Surrogate-model predictions

Within ML-predicted r2SCAN+rVV10, the monoclinic cobalt monogermanide (110)/chalcopyrite silver aluminum telluride (103) interface (remark: this method failed a lab check: work of separation) is found to have an ideal work of separation (W_sep) of 1.71 J m-2.
Within ML-predicted r2SCAN+rVV10, the orthorhombic distrontium silicide (100)/cubic strontium manganite (111) interface is found to have an ideal work of separation (W_sep) of 2.29 J m-2.
Within ML-predicted r2SCAN+rVV10, the orthorhombic AuSn4(110)/half-Heusler yttrium platinum antimonide (100) interface (remark: this method failed a lab check: work of separation) is found to have an ideal work of separation (W_sep) of 1.66 J m-2.
Ce(001) on ZrSi2(001) (C49 structure) was studied in ML-predicted r2SCAN+rVV10 (remark: this method has passed no lab check, and failed one on pairs that react), where its separation work equals 2.68 J m-2.
P6222 NbGe2(0001) on R-3m Cs2O(0001) was studied in ML-predicted r2SCAN+rVV10 (remark: this method failed a lab check: work of separation), where its ideal work of separation (W_sep) equals 0.48 J m-2.
Within ML-predicted r2SCAN+rVV10, Fm-3m RbH(110) on Fm-3m NaBr(100) is found to have an ideal work of separation (W_sep) of 0.36 J m-2.
the hexagonal Mo2GaC(0001)/cubic LuPd(110) interface was studied in ML-predicted r2SCAN+rVV10, where its ideal work of separation (W_sep) equals 3.59 J m-2.
Within ML-predicted r2SCAN+rVV10, P63mc ZnO(11-20) on P-31m BaSb2O6(10-12) is found to have an ideal work of separation (W_sep) of 1.34 J m-2.
the orthorhombic Ru4Si3(001)/FeB-type zirconium monogermanide (110) interface was studied in ML-predicted r2SCAN+rVV10, where its ideal work of separation (W_sep) equals 3.4 J m-2.
Within ML-predicted r2SCAN+rVV10, the orthorhombic strontium zinc oxide (101)/tetragonal magnesium silicon arsenide (110) interface is found to have an ideal work of separation (W_sep) of 1.03 J m-2.
Within ML-predicted r2SCAN+rVV10, Fm-3m ThP(100) on R-3m SrCN2(01-12) (remark: this method failed a lab check: work of separation) is found to have an ideal work of separation (W_sep) of 1.11 J m-2.
Within ML-predicted r2SCAN+rVV10, the tetragonal dinickel boride (110)/AlB2-type yttrium disilicide (10-10) interface is found to have an ideal work of separation (W_sep) of 4.58 J m-2.
Within ML-predicted r2SCAN+rVV10, the trigonal lanthanum oxyselenide (01-11)/cubic zinc selenide (110) interface is found to have an ideal work of separation (W_sep) of 0.55 J m-2.
Within ML-predicted r2SCAN+rVV10, Pnma GeSe(100) on R-3c ZnCO3(10-14) is found to have an ideal work of separation (W_sep) of 0.38 J m-2.
Within ML-predicted r2SCAN+rVV10, the cubic zinc sulfide (110)/half-Heusler LiAlGe(110) interface is found to have an ideal work of separation (W_sep) of 0.68 J m-2.
the rutile iridium oxide (100)/trigonal tantalum hemicarbide (01-11) interface was studied in ML-predicted r2SCAN+rVV10, where its ideal work of separation (W_sep) equals 4.4 J m-2.